Machine-learning estimates, not calculations

silicon, nearest-neighbor pair of a Li_i interstitial and Se substituting for Si
functional: ML-HSE06
remark: shallow levels aren't counted
ε(+2/+1) above the valence band maximum: 0.18 eV

monoclinic HfO2, Lu on Hf's site next to interstitial C
functional: ML-predicted HSE06
remark: shallow levels aren't counted
energy of the +3/0 transition above the valence band top: 3.07 eV

Si2N2O [Cmc21], 1NN complex of substitutional Ca on the Si site with C occupying one O site
functional: estimated HSE06
remark: shallow levels aren't counted
thermodynamic charge transition level (-1/-2) from the valence band: 3.86 eV

4H-SiC [P63mc], N at a site normally held by C in the first coordination shell of one Pd atom in place of a host C atom
functional: ML-estimated HSE06
remark: shallow levels aren't counted
ε(0/-1) referenced to the valence band edge: 2.32 eV

beta-Si3N4, P on Si's site next to interstitial Fe
functional: surrogate HSE06
remark: shallow levels aren't counted
transition level above valence band (+2/+1): 2.11 eV

wurtzite AlN [P63mc], K on Al's site next to Sn on Al's site
functional: estimated HSE06
remark: shallow levels aren't counted
(0/-1) level measured from the valence band maximum: 1.56 eV

β-Ga2O3 [C2/m], one N atom in an interstitial position adjacent to the F_i defect
functional: ML-estimated HSE06
remark: shallow levels aren't counted
-1/-2 charge-state transition energy above the VBM: 3.1 eV

rutile GeO2, vacancy left by a missing Ge atom adjacent to a single Sn atom replacing Ge
functional: ML-HSE06
remark: shallow levels aren't counted
+2/+1 level relative to the VBM: 0.06 eV

α-Al2O3, V_O vacancy beside Li replacing an Al atom
functional: ML-predicted HSE06
remark: shallow levels aren't counted
transition level above valence band (-1/-2): 5.27 eV

Cu2O [Pn-3m], V_O-N_i pair
functional: surrogate HSE06
remark: shallow levels aren't counted
0/-1 charge-state transition energy above the VBM: 1.1 eV

bulk hexagonal BN, oxygen substituting for nitrogen beside gallium at a boron site
functional: estimated HSE06
remark: shallow levels aren't counted
0/-1 charge-state transition energy above the VBM: 3.82 eV

MgO [Fm-3m], Be atom at an interstitial site beside substitutional B on the Mg sublattice
functional: ML-predicted HSE06
remark: shallow levels aren't counted
+1/0 level, VBM-referenced: 5.91 eV

wurtzite GaN, Ba_Ga-Ge_Ga complex
functional: ML-estimated HSE06
remark: shallow levels aren't counted
thermodynamic charge transition level (+2/+1) from the valence band: 0.21 eV

hafnon, HfSiO4, complex of Fe on the Si sublattice and As at a site normally held by Si at nearest-neighbour separation
functional: ML-predicted HSE06
remark: shallow levels aren't counted
thermodynamic charge transition level (-3/-5) from the valence band: 7.14 eV

α-quartz SiO2, As on Si's site next to interstitial Li
functional: ML-predicted HSE06
remark: shallow levels aren't counted
energy of the +2/+1 transition above the valence band top: 2.83 eV

C [Fd-3m], Ge in place of one C atom next to a Cl atom at an interstitial site
functional: ML-predicted HSE06
remark: shallow levels aren't counted
E(+1/0) − E_VBM: 2.88 eV

wurtzite ZnO, nearest-neighbour configuration of the Na_i defect and N substituting for O
functional: estimated HSE06
remark: shallow levels aren't counted
transition level for +1/0 relative to the VBM: 0.83 eV

zinc-blende ZnTe, Ge occupying one Zn site as a nearest neighbour of a single C atom replacing Te
functional: estimated HSE06
remark: shallow levels aren't counted
0/-2 level, VBM-referenced: 1.54 eV

bixbyite In2O3 [Ia-3], C_O substitution next to a Li_i interstitial
functional: estimated HSE06
remark: shallow levels aren't counted
ε(+5/+3) above the valence band maximum: 1.87 eV

cubic Y2O3 [Ia-3], complex of an extra N atom between lattice sites and an extra Mn atom between lattice sites at nearest-neighbour separation
functional: ML-estimated HSE06
remark: shallow levels aren't counted
thermodynamic charge transition level (+3/+2) from the valence band: 1.37 eV

monoclinic ZrO2, complex of a B_Zr substitution and a Mg_Zr substitution
functional: ML-predicted HSE06
remark: shallow levels aren't counted
thermodynamic +1/0 level above the valence band: 0.83 eV

zinc-blende InP [F-43m], complex of interstitial copper and an extra, interstitial hydrogen atom
functional: surrogate HSE06
remark: shallow levels aren't counted
+2/0 charge-state transition energy above the VBM: 0.8 eV

InGaZnO4 [P2/m], complex of Y on the Zn sublattice and one Mg atom in place of a host In atom at nearest-neighbour separation, an ordered alloy
functional: ML-estimated HSE06
remark: shallow levels aren't counted
(+1/0) level measured from the valence band maximum: 0.17 eV